Neither calculated nor measured, every value below is a machine-learned model's estimate of what the named method would find. Some random noise has been added.

Question: For Sb on N's site next to interstitial Ni in h-BN (P63/mmc), what is the pairing energy (energy cost of separating the pair) for neutral pair from neutral constituents in estimated HSE06? Answer: 1.26 eV.
System: ruthenium replacing lanthanum complexed with hydrogen replacing oxygen (RuLa–HO) in A-La2O3; functional: estimated HSE06; pair binding energy for neutral defects (positive = bound): 0.6 eV.
Within the estimated HSE06 approximation, the binding energy for neutral defects (positive if bound) for Au on Al's site next to C on O's site in rhombohedral LaAlO3 (R-3c) takes the value 1.85 eV.
Within estimated HSE06, the binding energy E_b (energy cost of separating the pair) for neutral pair from neutral constituents for the V_In–Cd_In pair in bixbyite indium sesquioxide comes to 0.0 eV.
We report the estimated HSE06 binding energy (neutral defects, positive means attraction) for a Sb–Nb defect pair (Sb_O–Nb_i) in α-SnO (P4/nmm) as 0.6 eV.
The estimated HSE06 result for the binding energy (positive if they attract) (between neutral defects) of the Bi-Se pair (Bi_O–Se_O) in alpha-quartz SiO₂ is 0.0 eV.
Estimated HSE06 puts the E_bind for neutral pair from neutral constituents (energy released on pairing) for F_i-Ge_Ga in zinc-blende GaAs (F-43m, #216) at 1.6 eV.
For an adsorbed tantalum atom and hydrogen substituting for Mo side by side in 1L-MoTe$_{2}$, the estimated HSE06 neutral-pair binding energy is about 4.26 eV.
The complex binding energy for neutral defects (positive if bound) obtained with estimated HSE06 for interstitial Na next to interstitial Ru in zinc-blende GaSb (F-43m) is about 1.1 eV.
Note on a Se-for-C substitution paired with an interstitial Cr atom in 3C-SiC: binding energy of the complex (positive = bound) for neutral pair from neutral constituents with estimated HSE06 is 0.43 eV.
Entry for the scandium–vacancy complex (Sc_i–Va_N) in β-Si3N4 (P6_3/m, #176): estimated HSE06 E_bind for neutral defects (energy cost of separating the pair) = 2.2 eV.
Estimated HSE06 puts the binding energy Eb (neutral defects, energy cost of separating the pair) for Cd on C's site next to interstitial Pd in C (Fd-3m) at about 4.01 eV.
For reference, the estimated HSE06 binding energy (positive if they attract) (between neutral defects) for Bi on O's site next to interstitial Pt in α-quartz SiO2 (P3221) is 5.44 eV.
The estimated HSE06 prediction for the binding energy Eb (neutral pair from neutral constituents, energy released on pairing) of Bi on O's site next to interstitial Cu in bixbyite In2O3 (Ia-3) is 1.4 eV.
Estimated binding energy (positive if they attract) (between neutral defects) for As on O's site next to interstitial Zr in rhombohedral LaAlO3 (R-3c) (estimated HSE06): about 5.4 eV.
Applied to the first-neighbour pair formed by cadmium on the W sublattice and silicon substituting for Se in 1L-WSe$_{2}$, estimated HSE06 gives the defect-pair binding energy (all species neutral, positive for attraction) as 1.4 eV.
The short answer is that the estimated HSE06 Eb (> 0 is attractive) for neutral pair from neutral constituents for C on Te's site next to interstitial Li in ZnTe (F-43m) is 2.4 eV.
Property: complex binding energy (positive if bound) for neutral pair from neutral constituents; system: the Al–Si complex (Al$_{\mathrm{i}}$–Si$_{\mathrm{Ga}}$) in GaN; estimated HSE06 value: 0.37 eV.
